Estimates from a network trained on simulations for materials that may not exist (not first-principles results).

Tl solute in W at 650 K by ML-DFT (r2SCAN) => GB segregation free energy -1.88 eV
intermetallic Gd3Dy2Cu10Pt5 (P63/mmc) by ML-DFT (r2SCAN) => shear modulus 50 GPa
B2Nb4PSn (P-6m2) by ML-r2SCAN+rVV10 => predicted band gap Eg 0.00 eV
AlLiMg3Sb4Sr (P2/m) by ML-r2SCANh => low-frequency dielectric constant 15.4
film of Zr3Ga2 on SiGe (100) by ML-DFT (r2SCAN) => interface energy -0.11 J m⁻²
Be38Cu9HfLi4Sc2Zn (P3m1) by ML-DFT (r2SCAN) => enthalpy of formation -0.15 eV atom⁻¹
C2HgNa2O6 (R-3) by ML-hybrid DFT (HSE06) => optical dielectric constant 2.81
amorphous Y17.6Si12.9Mg8.6O60.9 by an ML model of a learned potential => volumetric mass density 3.98 g/cc
amorphous germanium-tellurium-selenium-sulfur (33 at.% Ge, 23 at.% Te, 28 at.% Se and 16 at.% S) by ML-r2SCAN+rVV10 (remark: a learned potential made the glass) => volumetric mass density 4.36 g/cc
In0.4375Al0.5Ga0.0625P–AlGaAs (Al content 68.75%) heterointerface, pseudomorphic on GaAs(110) by ML-HSE06 with spin–orbit coupling (remark: this method failed a lab check) => barrier height for electrons going from In0.4375Al0.5Ga0.0625P to Al0.6875Ga0.3125As 0.14 eV
BiNa2S4Sb (P2/m), O substituting for S (O_S) by ML-hybrid DFT (HSE06) (remark: further charges may be stable) => (1+/0) donor level above the valence band 0.06 eV
amorphous gallium-silicon-selenium (6 at.% Ga, 21 at.% Si and 73 at.% Se) by ML-r2SCAN+D3 (remark: a learned potential made the glass) => ΔEf -0.31 eV atom⁻¹
ZrN (zirconium nitride) (P-62m), (10-11) facet by ML-DFT (r2SCAN) => surface energy per unit area 2.08 J m⁻²
film of Mo3Ga on Ga2AsSb (001) by ML-r2SCAN with HSE06 band edges (remark: this method failed a lab check) => ΦBn 0.16 eV
Cl18Cu2K3Ru2Tl3 (P21/m) by ML-DFT (r2SCAN) => me* 11.5 m0
1L-PtTe2/As (0001) by ML-r2SCAN+rVV10 with HSE06 band edges (remark: this method failed a lab check) => ΦBn 0.44 eV